Estimated by a model fitted to DFT

crystal  symmetry  system  method  remark  result
GaAs  -  titanium–scandium defect pair (TiGa–ScGa)  ML-hybrid DFT (HSE06)  shallow levels aren't counted  donor level (+/0) above E<sub>v</sub> 0.69 eV
Si  -  selenium–silver defect pair (SeSi–AgSi)  ML-hybrid DFT (HSE06)  -  E<sub>b</sub> (> 0 is attractive) for Ag<sub>Si</sub><sup>-</sup> + Se<sub>Si</sub><sup>0</sup> -> (Ag<sub>Si</sub>–Se<sub>Si</sub>)<sup>-</sup> 2.07 eV
HfZrO4  Pc  Sb on Hf's site next to Sb on Zr's site, an ordered alloy  ML-predicted hybrid DFT (HSE06)  -  E<sub>b</sub> (> 0 is attractive) for neutral defects 1.03 eV
fluorite-type CaF<sub>2</sub>  Fm-3m, No. 225  vacancy-assisted diffusion of substitutional rhenium on calcium sites, q = -2  surrogate DFT (r2SCAN)  -  migration barrier 2.49 eV
AlN  -  manganese–iron defect pair (Mn<sub>i</sub>–Fe<sub>i</sub>)  ML-estimated hybrid DFT (HSE06)  -  E<sub>b</sub> (> 0 is attractive) for E<sub>F</sub> at midgap 0.3 eV
α-SnO  P4/nmm  C on O's site next to O on Sn's site  ML-hybrid DFT (HSE06)  shallow levels aren't counted  transition level (4+/0) below E<sub>c</sub> 0.19 eV
beta-Si<sub>3</sub>N<sub>4</sub>  P6<sub>3</sub>/m, No. 176  strontium–carbon defect pair (SrSi–CSi)  ML-predicted hybrid DFT (HSE06)  -  E<sub>b</sub> (> 0 is attractive) for C<sub>Si</sub><sup>0</sup> + Sr<sub>Si</sub><sup>+</sup> -> (C<sub>Si</sub>–Sr<sub>Si</sub>)<sup>+</sup> 2.06 eV
A-type La<sub>2</sub>O<sub>3</sub>  -  chromium–germanium defect pair (Cr<sub>i</sub>–Ge<sub>La</sub>)  ML-estimated hybrid DFT (HSE06)  shallow levels aren't counted  double donor level (2+/+) above E<sub>v</sub> 3.1 eV
sapphire (Al<sub>2</sub>O<sub>3</sub>)  -  indium–gallium defect pair (InAl–GaAl)  surrogate hybrid DFT (HSE06)  shallow levels aren't counted  transition level (0/2-) above E<sub>v</sub> 7.36 eV
wurtzite GaN  P63mc  Cu on Ga's site next to a vacancy of N  surrogate hybrid DFT (HSE06)  -  E<sub>b</sub> (> 0 is attractive) for neutral defects 4.16 eV
diamond-cubic C  Fd-3m, No. 227  interstitial titanium (Ti<sub>i</sub>) diffusion, q = +1  ML-estimated hybrid DFT (HSE06)  -  migration barrier 1.55 eV
2H-WSe<sub>2</sub>  -  sodium–gallium defect pair (NaW–GaW)  ML-predicted hybrid DFT (HSE06)  -  E<sub>b</sub> (> 0 is attractive) for Ga<sub>W</sub><sup>-</sup> + Na<sub>W</sub><sup>-</sup> -> (Ga<sub>W</sub>–Na<sub>W</sub>)<sup>2-</sup> 0.78 eV
o-HfO<sub>2</sub>  Pca2<sub>1</sub>, No. 29  molybdenum–lanthanum defect pair (MoHf–LaHf)  estimated hybrid DFT (HSE06)  shallow levels aren't counted  transition level (4-/5-) below E<sub>c</sub> 0.43 eV
beta-Ga2O3  C2/m  Sn on Ga's site next to interstitial Li  ML-predicted hybrid DFT (HSE06)  -  E<sub>b</sub> (> 0 is attractive) for Sn<sub>Ga</sub><sup>+</sup> + Li<sub>i</sub><sup>+</sup> + 2 e⁻ -> (Sn<sub>Ga</sub>–Li<sub>i</sub>)<sup>0</sup> -0.27 eV
rutile SnO2  P42/mnm  interstitial Co next to interstitial Ni  ML-hybrid DFT (HSE06)  -  E<sub>b</sub> (> 0 is attractive) for Co<sub>i</sub><sup>+</sup> + Ni<sub>i</sub><sup>0</sup> -> (Co<sub>i</sub>–Ni<sub>i</sub>)<sup>+</sup> 0.31 eV
zinc-blende InP  F-43m  Li on In's site next to Mg on In's site  surrogate hybrid DFT (HSE06)  -  E<sub>b</sub> (> 0 is attractive) for Li<sub>In</sub><sup>2-</sup> + Mg<sub>In</sub><sup>-</sup> -> (Li<sub>In</sub>–Mg<sub>In</sub>)<sup>3-</sup> -0.6 eV
α-quartz SiO<sub>2</sub>  P3<sub>2</sub>21, No. 154  vacancy-assisted diffusion of substitutional carbon on oxygen sites, q = +2  surrogate DFT (r2SCAN)  -  migration barrier 3.5 eV
ZnTe  -  vacancy-assisted diffusion of substitutional zirconium on zinc sites, q = 0  surrogate DFT (r2SCAN)  -  migration barrier 1.42 eV
monoclinic ZrO<sub>2</sub>  -  niobium–indium defect pair (NbZr–InZr)  ML-hybrid DFT (HSE06)  -  E<sub>b</sub> (> 0 is attractive) for neutral defects 3.5 eV
rutile TiO<sub>2</sub>  -  hydrogen–tungsten defect pair (H<sub>i</sub>–W<sub>Ti</sub>)  estimated hybrid DFT (HSE06)  -  E<sub>b</sub> (> 0 is attractive) for W<sub>Ti</sub><sup>0</sup> + H<sub>i</sub><sup>+</sup> -> (W<sub>Ti</sub>–H<sub>i</sub>)<sup>+</sup> 0.1 eV
4H-SiC  -  manganese–aluminum defect pair (Mn<sub>i</sub>–Al<sub>C</sub>)  ML-hybrid DFT (HSE06)  shallow levels aren't counted  double donor level (2+/+) below E<sub>c</sub> 2.07 eV
CuAu-I ordered In<sub>0.5</sub>Ga<sub>0.5</sub>As  P-4m2, No. 115  hydrogen–aluminum defect pair (H<sub>i</sub>–Al<sub>Ga</sub>), an ordered alloy  ML-estimated hybrid DFT (HSE06)  -  E<sub>b</sub> (> 0 is attractive) for neutral defects 0.06 eV
ZnO  -  vacancy–rhenium defect pair (VO–ReZn)  ML-hybrid DFT (HSE06)  -  E<sub>b</sub> (> 0 is attractive) for E<sub>F</sub> at the VBM -2.5 eV
diamond-cubic Ge  Fd-3m  Zn on Ge's site next to Zn on Ge's site  estimated hybrid DFT (HSE06)  -  E<sub>b</sub> (> 0 is attractive) for E<sub>F</sub> at the VBM -0.11 eV